Estimates, from a fitted model

Columns: ML-estimated band gap [eV]; ML-estimated formation enthalpy [eV/at.]; ML-estimated volume per atom [Å³]; ML-estimated melting temperature [K]
SrAg<sub>2</sub>O<sub>2</sub>: 2.78 -1.3 16.6 1430
K3Y0.97Ce0.03As2O8: 5.40 -2.3 16.0 1516
Bi0.31ISb0.69Se: 1.45 -0.30 31 744
lithium aluminum disulfide: 4.84 -1.5 19.7 1498
BaPdS3: 1.30 -1.2 24 1240
BaSi<sub>1.9</sub>Te<sub>0.1</sub>O<sub>5</sub>: 5.74 -3.2 15.0 1597
strontium zinc tantalate: 4.47 -3.1 12.9 2079
Al<sub>0.25</sub>Ga<sub>0.75</sub>S: 2.67 -1.2 22 1242
CdAg<sub>2</sub>Sn<sub>0.5</sub>Ge<sub>0.5</sub>Se<sub>4</sub>: 1.26 -0.36 26 1060
Y<sub>0.63</sub>Yb<sub>0.37</sub>ScO<sub>3</sub>: 4.08 -3.9 12.3 2472
BiCSI0.0244Br0.0156N: 2.11 0.18 20 682
MgAgB<sub>3</sub>S<sub>6</sub>: 3.10 -0.68 18.1 1061
Ca<sub>2</sub>K<sub>0.7</sub>Rb<sub>0.3</sub>IO<sub>6</sub>: 3.74 -2.0 14.8 1615
In<sub>2</sub>FeS<sub>3.46</sub>O<sub>0.54</sub>: 1.37 -0.8 21 1335
KRbLa<sub>2</sub>S<sub>4</sub>: 3.75 -2.1 30 1732
Cu<sub>1.8</sub>O<sub>1.2</sub>Bi<sub>6</sub>S<sub>10</sub>I (space group Pnma, orthorhombic): 0.63 -0.42 23 980